Surrogate-model predictions

estimated r2SCAN+rVV10 run on Pnnm CrB4(100) on P-4m2 AlGaAs2(001) [zincblende (100)] (remark: this method failed a lab check: work of separation) finished: work of separation = 3.2 J/m²
estimated r2SCAN+rVV10 run on P6/mmm YCu5(10-10) on Fm-3m Cs2TeBr6(100) (remark: this method failed a lab check: work of separation) finished: work of separation = 0.4 J/m²
estimated r2SCAN+rVV10 run on Im-3m Mo(111) on Fd-3m TiW(111) [bcc (111)] finished: work of separation = 7.4 J/m²
estimated r2SCAN+rVV10 run on Cs₂SnCl₆(111) on a Cu₃AsS₄(010) substrate finished: work of separation = 0.3 J/m²
estimated r2SCAN+rVV10 run on TaMoN(001) on a Zr(0001) substrate finished: work of separation = 3.3 J/m²
estimated r2SCAN+rVV10 run on P63/mcm Hf5Si3(10-10) on Pm-3m TbMg(100) finished: work of separation = 2.9 J/m²
estimated r2SCAN+rVV10 run on Na(100) on a Li₃Sb(100) substrate (remark: this method failed a lab check: work of separation) finished: work of separation = 0.6 J/m²
estimated r2SCAN+rVV10 run on Pd(111) on a RhSi(111) substrate finished: work of separation = 3.8 J/m²
estimated r2SCAN+rVV10 run on P-6m2 TaN(10-10) on Pm-3m PrHg(111) finished: work of separation = 2 J/m²
estimated r2SCAN+rVV10 run on Nb₄AlC₃(0001) on a HfMo₂(111) substrate finished: work of separation = 5.7 J/m²
estimated r2SCAN+rVV10 run on RuAl(110) bonded to AlPO₄(101̄2) (remark: this method failed a lab check: a work of adhesion's change between two substrates) finished: work of separation = 0.9 J/m²
estimated r2SCAN+rVV10 run on Nb₂C(201) on a Ba₂TiO₄(001) substrate (remark: this method failed a lab check: work of separation) finished: work of separation = 1.9 J/m²
estimated r2SCAN+rVV10 run on InGaAs₂(100) [zincblende (110)] on a WSe₂(0001) substrate finished: work of separation = 0.3 J/m²
estimated r2SCAN+rVV10 run on VB(010) on a CoAl(110) substrate finished: work of separation = 4.6 J/m²
estimated r2SCAN+rVV10 run on Pm-3m NbIr3(100) on P-6m2 ZrTe(11-20) finished: work of separation = 3.4 J/m²
estimated r2SCAN+rVV10 run on ScPt₃(100) on a Pd₂₀Te₇(011̄2) substrate finished: work of separation = 3.2 J/m²